In place of calculations or measurements, all entries below give a machine-learned model's estimate of what the named method would yield. Some random noise has been added.

Entry for an extra palladium atom between lattice sites at the plane of contact between NiZn (relaxed from COD 1538139) and Si(001) (remark: an idealized interface): ML-DFT-r2SCAN bulk-to-interface transfer energy (dopant energy at the best interface site minus that in the semiconductor) = -1.37 eV.
For the HfN (rock salt)/Si(110) interface with one gallium atom in place of a host Si atom (remark: an idealized interface), the ML-DFT-r2SCAN segregation energy (dopant energy at the best interface site minus that inside the semiconductor) is -0.75 eV.
Estimated dopant segregation energy (positive if the dopant prefers the semiconductor interior to every interface site) for selenium on the Si sublattice located at the Si(110)/ErSi (CrB type) boundary (remark: an idealized interface) (ML-DFT-r2SCAN): -2.6 eV.
In ML-DFT-r2SCAN, the interfacial segregation energy associated with fluorine at an interstitial site at an interface site in the ZrCr2/Si(001) stack (remark: an idealized interface) is -1.7 eV.
Our ML-DFT-r2SCAN estimate of the segregation energy for a single iron interstitial located at the SiGe(001)/HfSi2 boundary (remark: an idealized interface) is -2.71 eV.
We report the ML-DFT-r2SCAN dopant segregation energy (positive if the dopant prefers the semiconductor interior to every interface site) for sulfur at an interstitial site where YPb2 meets SiGe(110) (remark: an idealized interface) as -3.57 eV.
With exchange and correlation described by ML-DFT-r2SCAN, the dopant segregation energy (positive if the dopant prefers the semiconductor interior to every interface site) for zinc at an interstitial site at the interface of La5Si3 on Ge(001) (remark: an idealized interface) is -2.6 eV.
The entry for an interstitial molybdenum atom at the interface of SiGe(110) with an overlayer of La (fcc) (remark: an idealized interface) records the ML-DFT-r2SCAN segregation energy (energy change on moving the dopant from inside the semiconductor to its most stable interface site) as about -1.4 eV.
